Rough figures, taken from calculations and perturbed at random

Compound & Symmetry & System & Theory & Remark & Result \\
\hline
4H-carborundum & P63mc, No. 186 & Si_C-N_C & approximate DFT-HSE06 & - & binding energy E_b (positive means attraction) for N_C^• + Si_C^× + 2 e⁻ -> (N_C–Si_C)′ -0.01 eV \\
hexagonal lanthanum(III) oxide & P-3m1, No. 164 & V_La-Ge_La & approximate DFT-HSE06 & the host may rearrange around Ge_La–v_La(0); Ge_La–v_La can rearrange into a lower defect; the host may rearrange around v_La(-1) & binding energy E_b (positive means attraction) for Ge_La^• + V_La′ -> (Ge_La–V_La)^× 0.93 eV \\
wurtzite gallium(III) nitride & - & V_Ga-mediated Al_Ga diffusion, -3 charge state & approximate DFT-HSE06 & - & E_m in the (0 0 1) plane 2.55 eV \\
diamond cubic elemental silicon & - & Sn_Si-In_Si & approximate DFT-HSE06 & - & binding energy E_b (positive means attraction) for In_Si′ + Sn_Si^× -> (In_Si–Sn_Si)′ -0.5 eV \\
polar orthorhombic hafnium dioxide & Pca21, No. 29 & Ta_Hf-Al_Hf & approximate DFT-HSE06 & some electrons of Al_Hf–Ta_Hf(-8) may be the host's own; Al_Hf–Ta_Hf(-8) may not be converged; some electrons of Ta_Hf(-5) may be the host's own; Ta_Hf(-5) may not be converged & binding energy E_b (positive means attraction) for Fermi energy at the conduction band edge -0.21 eV \\
β-trisilicon tetranitride & - & O_N-B_Si & approximate DFT-HSE06 & - & binding energy E_b (positive means attraction) for B_Si′ + O_N^• -> (B_Si–O_N)^× 1.86 eV \\
α-quartz germanium oxide & - & In_i migration, +1 charge state & approximate DFT-HSE06 & The lowest form's or the saddle's largest moves, in the smaller cell and then in HSE06, add up to over 0.8 Å, so HSE06's value is less sure & migration barrier along [0 0 1] 0.7 eV \\
α-quartz silicon dioxide & - & P_i migration, -1 charge state & approximate DFT-r2SCAN & - & migration barrier along [0 0 1] 1.46 eV \\
monoclinic zirconium oxide & - & C_O-Al_Zr & approximate DFT-HSE06 & - & binding energy E_b (positive means attraction) for neutral defects 3.69 eV \\
sapphire (aluminium oxide) & - & N_O-N_O & approximate DFT-HSE06 & - & E_CBM - E(−/2−) 4.46 eV \\
zinc-blende AlAs & F-43m & Te on As's site next to a vacancy of Al & approximate DFT-HSE06 & - & E_CBM - E(−/2−) 0.74 eV \\
zinc-blende indium(III) phosphide & - & La_i migration, +3 charge state & approximate DFT-r2SCAN & - & migration barrier for 3D percolation 0.53 eV \\
rutile stannic oxide & - & Au_i migration, +1 charge state & approximate DFT-r2SCAN & - & migration barrier along [0 0 1] 0.17 eV \\
w-aluminium nitride & - & O_N & approximate DFT-HSE06 & - & E(+/−) - E_VBM 5.26 eV \\
zinc-blende gallium(III) antimonide & F-43m, No. 216 & V_Ga-Zn_Ga & approximate DFT-HSE06 & - & E(3−/4−) - E_VBM 0.93 eV \\
anatase (titania) & - & V_O-Mg_Ti & approximate DFT-HSE06 & - & binding energy E_b (positive means attraction) for Mg_Ti′′ + V_O^•• -> (Mg_Ti–V_O)^× 0.64 eV \\
zircon-type hafnium orthosilicate & - & La_Hf-Al_Si & approximate DFT-HSE06 & Al_Si–La_Hf can rearrange into a lower defect & binding energy E_b (positive means attraction) for Al_Si^× + La_Hf′ -> (Al_Si–La_Hf)′ 0.2 eV \\
YF3 & Pnma & Pd migration by the interstitial mechanism, orthorhombic, charge 0 & approximate DFT-r2SCAN & - & migration barrier along [0 1 0] 0.29 eV \\
2H-tungsten disulphide & P63/mmc, No. 194 & V_W-C_S & approximate DFT-HSE06 & v_W(-3) may not be converged & binding energy E_b (positive means attraction) for Fermi energy at the conduction band edge -0.28 eV \\
monoclinic gallia & - & Li_Ga & approximate DFT-HSE06 & - & E(+/0) - E_VBM 1.16 eV \\
bixbyite indium sesquioxide & - & O_i-Hf_In & approximate DFT-HSE06 & - & E(+/−) - E_VBM 2.18 eV \\
HfZrO4 & Pc & La on Hf's site next to Ti on Hf's site, an ordered alloy & approximate DFT-HSE06 & - & binding energy E_b (positive means attraction) for Fermi energy at mid-gap 0.12 eV \\
tetragonal stannous oxide & - & V_Sn-Y_Sn & approximate DFT-HSE06 & - & binding energy E_b (positive means attraction) for Fermi energy at the valence band edge 0.34 eV \\
zirconium orthosilicate & I41/amd, No. 141 & N_O-F_O & approximate DFT-HSE06 & - & binding energy E_b (positive means attraction) for neutral defects 4.14 eV \\